Values estimated by a neural network for possibly hypothetical materials (not first-principles results)

compound, functional, remark, contact angle (CA) [degrees]
Bi (0001)/tungsten carbide-structured MoC (10−11) interface, ML-r2SCAN+rVV10, this method failed a lab check, 0